# Estimates from a network trained on simulations (not first-principles results)

ML-r2SCAN+rVV10 gives ZnP2(001) covered by K2S3(110) (remark: this method failed a lab check) a work of separation of 0.45 J/m².
ML-r2SCAN+rVV10 with HSE06 band edges gives the SnO2(101) (rutile type)/Fe(110) interface an electron barrier of -0.20 eV.